{"compound": "Ni1 Ru4 Sn1 V2 (112̄0)", "space_group": "R3̄m", "method": "ML-r2SCAN", "electron work function [eV]": 4.67}
{"compound": "Au2 Ga1 Mg1 (112̄1)", "space_group": "P6₃/mmc", "method": "ML-r2SCAN", "electron work function [eV]": 4.34}
{"compound": "B1 Er2 Rh1 Sn2 (001)", "space_group": "Fddd", "method": "ML-r²SCAN+rVV10", "electron work function [eV]": 3.45}
{"compound": "Cs1 Nb7 (001)", "space_group": "C2/m", "method": "ML-r²SCAN+rVV10", "electron work function [eV]": 2.19}
{"compound": "Fe13Pt3", "space_group": "Amm2", "system": "(231) surface", "method": "ML-r2SCAN", "electron work function [eV]": 4.51}
{"compound": "La1 Li2 O6 V2 (112)", "space_group": "P4/mmm", "method": "ML-r2SCAN", "electron work function [eV]": 3.00}
{"compound": "Co1 Ta1 (011̄8)", "space_group": "R3̄m", "method": "ML-r²SCAN+D4", "electron work function [eV]": 4.32}
{"compound": "Sc3SbTe2", "space_group": "Immm", "system": "(121) surface", "method": "ML-r²SCAN+rVV10", "electron work function [eV]": 3.42}
{"compound": "Cu1 Si1 Tm1 (101̄0)", "space_group": "P6₃/mmc", "method": "ML-r2SCAN", "electron work function [eV]": 2.81}
{"compound": "Cd1 In3 Sr2 (112̄0)", "space_group": "P3m1", "method": "ML-r2SCAN", "electron work function [eV]": 3.55}
{"compound": "Mg4 Ni1 Rh1 (101̄3)", "space_group": "P6₂22", "method": "ML-r²SCAN+rVV10", "electron work function [eV]": 3.77}
{"compound": "Ga1 O1 Ti1 (111)", "space_group": "P4/nmm", "method": "ML-r2SCAN", "electron work function [eV]": 3.72}